# Learned estimates of DFT results

a-(SiO₂)₀.₆₈₈(Al₂O₃)₀.₂₅(TiO₂)₀.₀₆₂
functional: ML-r2SCAN
remark: a learned potential made the glass
ΔE_f: -3.0 eV/atom